Note: every value here is a machine-learned estimate of the named method's result; none was calculated or measured. Some random noise has been added.

For the dopant segregation energy (positive if the dopant prefers the semiconductor interior to every interface site) for the TiAl (L10)/SiGe(110) heterointerface hosting Bi at a site normally held by Si (remark: an idealized interface), the ML-predicted r2SCAN value is about -1.5 eV.
Property: segregation energy per atom (most stable interface position minus a position inside the semiconductor); system: an extra Cu atom between lattice sites at the interface that Ge(001) forms with ZrN (rock salt) (remark: an idealized interface); ML-predicted r2SCAN value: -1.35 eV.
Here the interfacial segregation energy for one Zn atom in an interstitial position at the plane of contact between NiGe and Si(001) (remark: an idealized interface) is given by ML-predicted r2SCAN as about -2.0 eV.
For an interstitial Ru atom at the interface of Si(110) with an overlayer of RhO2 (remark: an idealized interface), the ML-predicted r2SCAN dopant segregation energy (positive if the dopant prefers the semiconductor interior to every interface site) is -2.30 eV.
In this work, the solute segregation energy (energy with the dopant at its preferred interface site less that with it in the semiconductor) for Zn on the Si sublattice at the interface of SiGe(110) with an overlayer of PdCu3 (remark: an idealized interface) at the ML-predicted r2SCAN level is about -1.27 eV.
[ML-predicted r2SCAN] The interfacial segregation energy for an interstitial Fe atom where La meets Ge(110) (remark: an idealized interface) is -2.6 eV.
The segregation energy (minimum dopant energy over interface sites minus its energy within the semiconductor) that ML-predicted r2SCAN assigns to substitutional P at the boundary between Si(001) and a film of Ta2B (remark: an idealized interface) is about -0.95 eV.
Modelling As substituting for Si located at the Si(110)/Ir boundary (remark: an idealized interface) with ML-predicted r2SCAN, one finds that the best-site segregation energy (interface minus semiconductor interior) is about -0.7 eV.
Density functional theory with ML-predicted r2SCAN puts the segregation energy (minimum dopant energy over interface sites minus its energy within the semiconductor) for Se substituting for Si at an interface site in the K/Si(111) stack (remark: an idealized interface) at -3.07 eV.
Applied to an extra B atom between lattice sites in the interfacial region of Ir (fcc)/Si(001) (remark: an idealized interface), ML-predicted r2SCAN gives the interfacial dopant segregation energy as -4.02 eV.
The ML-predicted r2SCAN value of the best-site segregation energy (interface minus semiconductor interior) for one As atom in place of a host Ge atom at the interface that Ge(110) forms with CoSi2 (remark: an idealized interface) is -1.00 eV.
